Predictions of a model fitted to DFT for real and hypothetical materials (not first-principles results)

Calculations on Pd3GeO8 (R-3m) with ML-r2SCAN + spin-orbit coupling yield a r2SCAN Eg w/ SOC of 1.62 eV.
With ML-r2SCAN + spin-orbit coupling, we obtain for C16H24NaI2O8 (P-1) a r2SCAN Eg w/ SOC of 2.33 eV.